# Learned estimates of DFT results for possibly hypothetical materials (not simulated directly)

ML-r2SCAN+rVV10 gives Bi4YLa2Ca (P2/m) an Im ε_inter at ħω = 0.75 eV of 16.9. ML-r2SCAN gives AuRh3Ni6Al2Y6 (R3) an Im ε_inter at ħω = 0.75 eV of 54. ML-r2SCAN gives NbPd3La2Si4 (P-4m2) an Im ε_inter at ħω = 0.75 eV of 34.5. ML-r2SCAN gives NbMgSrTiO6 (F-43m) an Im ε_inter at ħω = 0.75 eV of 0.497. ML-r2SCAN gives U2O2Te (I4/mmm) an Im ε_inter at ħω = 0.75 eV of 9.8. ML-r2SCAN predicts that Ca2P3 (R-3m) has an Im ε_inter at ħω = 0.75 eV of 8.0. ML-r2SCAN+rVV10 gives ordered MgCu2Sn1.5Ge1.5Te6 (I4mm) an Im ε_inter at ħω = 0.75 eV of 12.5. ML-r2SCAN predicts that Y2HfMgN (P4/mmm) has an Im ε_inter at ħω = 0.75 eV of 18.9. ML-r2SCAN gives Pt3RhTh8 (P4/mmm) an Im ε_inter at ħω = 0.75 eV of 75. ML-r2SCAN+rVV10 gives NpSb2 (Cmce) an Im ε_inter at ħω = 0.75 eV of 32.8. ML-r2SCAN gives Mg2IrGa (P21/m) an Im ε_inter at ħω = 0.75 eV of 32.9. ML-r2SCAN predicts that MnNbSi (Pnma) has an Im ε_inter at ħω = 0.75 eV of 45.3. ML-r2SCAN gives Ag3H2Al (Cmmm) an Im ε_inter at ħω = 0.75 eV of 13.7. ML-r2SCAN gives Pd6Mg5Sb (Cmmm) an Im ε_inter at ħω = 0.75 eV of 46.2. ML-r2SCAN gives Mo3V8Ti (P3m1) an Im ε_inter at ħω = 0.75 eV of 59. ML-r2SCAN gives Ti5Cr6GeRh4 (P4/m) an Im ε_inter at ħω = 0.75 eV of 46.2.